Estimates from a network trained on simulations for materials that may not exist (not first-principles results)

[ML-DFT-r2SCAN] amorphous Si86Mg8Sc6 oxynitride with 39% N (remark: a learned potential made the glass): estimated gap with tail states = 3.2 eV
[ML-DFT-HSE06] C₂₄H₄₂As₂Br₂Pd in P1̄: estimated band gap = 3.5 eV
[ML-DFT (LDA)] Ta3CN2 in P63/mmc, (21-30) surface: work function = 4.4 eV
[ML-r2SCAN+rVV10] Sc₂AgInSe₅ in Pnma: mean electron mass = 0.9 electron masses
[ML-DFT-r2SCAN] SrPdTeO₆ in P312, 300 K: isotopically pure lattice thermal conductivity = 11 W/(m K)
[ML-DFT-HSE06] As₁₄Te₈₁Se₅ glass (at.%) (remark: a learned potential made the glass): estimated gap without tail states = 1.2 eV
[ML-DD-RSH-CAM] BaIn₂O₄ in Fddd, tantalum substitutional on indium (TaIn) (remark: further charges may be stable): transition level above valence band (0/-1) = 5.1 eV
[ML-DFT-r2SCAN] InScP2 in P-4m2: electronic permittivity by r2SCAN = 8
[ML-DFT-HSE06] BaMgPt2O6 in Cmcm: estimated band gap = 3.8 eV
[ML-r2SCAN+rVV10 with HSE06 band edges] LiF(001)/Co(0001) interface: electron barrier = 6.4 eV
[ML-DFT-r2SCAN] Cu, Au in dilute solid solution: heat of solution from its element = 0.1 eV
[an ML model of a learned potential] amorphous Ge23Sb8S36As33: density = 3.9 g/cm³